ML-r2SCAN meta-GGA predicts that a neutral ruthenium-site vacancy ($\mathrm{V_{Ru}}$) in Cs$_4$Ru(CN)$_6$ (space group No. 12) (under ruthenium-rich conditions) has a formation energy E$_f$ of 5.09 eV.
ML-r2SCAN meta-GGA gives a neutral nitrogen-site vacancy ($\mathrm{V_{N}}$) in Nb$_6$C$_5$N (space group No. 12) (under nitrogen-rich conditions) a formation energy E$_f$ of 1.86 eV.
ML-r2SCAN meta-GGA predicts that a neutral O vacancy in TeC3O9 (space group P-1) (O-rich) has a formation energy E$_f$ of 1.90 eV.
ML-r2SCAN meta-GGA gives a neutral Si vacancy in RuSi4 (space group P3121) (Si-rich) a formation energy E$_f$ of 1.69 eV.
ML-r2SCAN meta-GGA gives a neutral Ga vacancy in Bi2GaTe (space group Cmcm) (Ga-rich) a formation energy E$_f$ of 0.38 eV.
ML-r2SCAN+rVV10 gives a neutral Mo vacancy in Ta6Mo5Se2S2 (space group P-3m1) (Mo-rich) a formation energy E$_f$ of 2.71 eV.
ML-r2SCAN+U predicts that a neutral chromium-site vacancy ($\mathrm{V_{Cr}}$) in Cu$_2$CrO$_5$ (space group No. 12) (under chromium-rich conditions) has a formation energy E$_f$ of 9.02 eV.
ML-r2SCAN meta-GGA gives a neutral nitrogen-site vacancy ($\mathrm{V_{N}}$) in Sc$_3$HfZr$_2$N$_6$ (space group No. 63) (under nitrogen-rich conditions) a formation energy E$_f$ of 4.12 eV.
ML-r2SCAN+rVV10 gives a neutral bromine-site vacancy ($\mathrm{V_{Br}}$) in NaLiCaBr$_4$ (space group No. 74) (under bromine-rich conditions) a formation energy E$_f$ of 4.21 eV.
ML-r2SCAN+U+rVV10 predicts that a neutral manganese-site vacancy ($\mathrm{V_{Mn}}$) in MnS (manganese(II) sulfide) (space group No. 225) (under manganese-rich conditions) has a formation energy E$_f$ of 2.81 eV.
ML-r2SCAN meta-GGA predicts that a neutral tungsten-site vacancy ($\mathrm{V_{W}}$) in HfTiW$_2$ (space group No. 141) (under tungsten-rich conditions) has a formation energy E$_f$ of 2.69 eV.
ML-r2SCAN meta-GGA gives a neutral oxygen-site vacancy ($\mathrm{V_{O}}$) in CsAuO (space group No. 139) (under oxygen-rich conditions) a formation energy E$_f$ of 2.99 eV.
ML-r2SCAN meta-GGA gives a neutral sulfur-site vacancy ($\mathrm{V_{S}}$) in Zn$_4$TeS$_3$ (space group No. 156) (under sulfur-rich conditions) a formation energy E$_f$ of 3.72 eV.
ML-r2SCAN meta-GGA gives a neutral K vacancy in KSr6Sb2 (space group P4/mmm) (K-rich) a formation energy E$_f$ of 0.61 eV.
ML-r2SCAN meta-GGA gives a neutral O vacancy in Ca4SiO2 (space group P4mm) (O-rich) a formation energy E$_f$ of 7.05 eV.
ML-r2SCAN meta-GGA predicts that a neutral zinc-site vacancy ($\mathrm{V_{Zn}}$) in Sc$_6$Ag$_7$Zn$_{16}$ (space group No. 225) (under zinc-rich conditions) has a formation energy E$_f$ of 0.86 eV.
ML-r2SCAN meta-GGA predicts that a neutral oxygen-site vacancy ($\mathrm{V_{O}}$) in CuWO$_3$ (space group No. 2) (under oxygen-rich conditions) has a formation energy E$_f$ of 4.58 eV.
ML-r2SCAN+U gives a neutral oxygen-site vacancy ($\mathrm{V_{O}}$) in In$_2$Fe$_4$O$_9$ (space group No. 55) (under oxygen-rich conditions) a formation energy E$_f$ of 3.70 eV.
ML-r2SCAN meta-GGA gives a neutral sulfur-site vacancy ($\mathrm{V_{S}}$) in Al$_4$As$_2$S$_3$ (space group No. 44) (under sulfur-rich conditions) a formation energy E$_f$ of 3.32 eV.
ML-r2SCAN meta-GGA predicts that a neutral nitrogen-site vacancy ($\mathrm{V_{N}}$) in Ho$_3$LaN$_4$ (space group No. 65) (under nitrogen-rich conditions) has a formation energy E$_f$ of 2.61 eV.
ML-r2SCAN meta-GGA predicts that a neutral ruthenium-site vacancy ($\mathrm{v_{Ru}}$) in Hf$_9$Ru$_8$V$_{12}$ (space group No. 164) (under ruthenium-rich conditions) has a formation energy E$_f$ of 3.11 eV.
ML-r2SCAN meta-GGA predicts that a neutral palladium-site vacancy ($\mathrm{V_{Pd}}$) in Sc$_4$Pd$_3$Pt (space group No. 166) (under palladium-rich conditions) has a formation energy E$_f$ of 1.78 eV.
ML-r2SCAN meta-GGA gives a neutral oxygen-site vacancy ($\mathrm{V_{O}}$) in Sc$_2$Cd$_4$HfO$_4$S$_5$ (space group No. 115) (under oxygen-rich conditions) a formation energy E$_f$ of 5.92 eV.
ML-r2SCAN meta-GGA predicts that a neutral copper-site vacancy ($\mathrm{V_{Cu}}$) in BaCu$_4$O$_4$ (space group No. 164) (under copper-rich conditions) has a formation energy E$_f$ of 0.49 eV.
ML-r2SCAN+U gives a neutral oxygen-site vacancy ($\mathrm{V_{O}}$) in perovskite dysprosium cobaltite (under oxygen-rich conditions) a formation energy E$_f$ of 3.93 eV.
ML-r2SCAN meta-GGA predicts that a neutral tin-site vacancy ($\mathrm{V_{Sn}}$) in Ca$_3$LaSn$_4$ (space group No. 25) (under tin-rich conditions) has a formation energy E$_f$ of 1.66 eV.
ML-r2SCAN+rVV10 gives a neutral Si vacancy in RbPtSi2 (space group Cmcm) (Si-rich) a formation energy E$_f$ of 1.28 eV.
ML-r2SCAN+rVV10 predicts that a neutral silver-site vacancy ($\mathrm{V_{Ag}}$) in AgTl$_2$AsTe$_2$ (space group No. 119) (under silver-rich conditions) has a formation energy E$_f$ of 0.37 eV.
ML-r2SCAN meta-GGA gives a neutral oxygen-site vacancy ($\mathrm{V_{O}}$) in SrZrO$_3$ (SZO) (space group No. 221) (under oxygen-rich conditions) a formation energy E$_f$ of 6.72 eV.
ML-r2SCAN+rVV10 predicts that a neutral In vacancy in CoInTe2 (space group I-42d) (In-rich) has a formation energy E$_f$ of 1.19 eV.
ML-r2SCAN meta-GGA gives a neutral nickel-site vacancy ($\mathrm{V_{Ni}}$) in ZrNiCd (space group No. 63) (under nickel-rich conditions) a formation energy E$_f$ of 1.62 eV.
ML-r2SCAN meta-GGA predicts that a neutral indium-site vacancy ($\mathrm{V_{In}}$) in MgIn$_2$SiN$_4$ (space group No. 121) (under indium-rich conditions) has a formation energy E$_f$ of 6.06 eV.